{"compound": "MoAl₅/GaP(110)", "method": "ML-DFT (r2SCAN)", "interface energy E_int [J/m2]": 1.08}
{"compound": "ZrVSi/F-terminated diamond(100)", "method": "ML-DFT (r2SCAN)", "interface energy E_int [J/m2]": -2.24}
{"compound": "RuO2 on GaP(110)", "method": "ML-DFT (r2SCAN)", "interface energy E_int [J/m2]": -2.48}
{"compound": "NbPtSi on AlAs(110)", "method": "ML-DFT (r2SCAN)", "interface energy E_int [J/m2]": 1.28}
{"compound": "Ca₂In/c-BN(110)", "method": "ML-DFT (r2SCAN)", "interface energy E_int [J/m2]": 2.77}
{"compound": "V₂C/Si(110)", "method": "ML-DFT (r2SCAN)", "interface energy E_int [J/m2]": 1.28}
{"compound": "ZrPt₃/BP(001)", "method": "ML-DFT (r2SCAN)", "interface energy E_int [J/m2]": 1.29}
{"compound": "TaNi₃/AlGaSb₂(001)", "method": "ML-DFT (r2SCAN)", "interface energy E_int [J/m2]": 0.78}
{"compound": "Mg₅Ga₂/AlGaSb₂(001)", "method": "ML-DFT (r2SCAN)", "interface energy E_int [J/m2]": 0.31}
{"compound": "BePd on AlGaN2(000-1)", "method": "ML-DFT (r2SCAN)", "interface energy E_int [J/m2]": 0.67}
{"compound": "WSi₂/InAlP₂(001)", "method": "ML-DFT (r2SCAN)", "interface energy E_int [J/m2]": 1.89}
{"compound": "GdSi/H-terminated diamond(100)", "method": "ML-DFT (r2SCAN)", "interface energy E_int [J/m2]": 1.43}